Estimates from a network trained on simulations for real and hypothetical materials (not first-principles results)

[ML-DFT (r2SCAN)] W in the Ta matrix (T = 600 K): grain boundary segregation free energy = -0.13 eV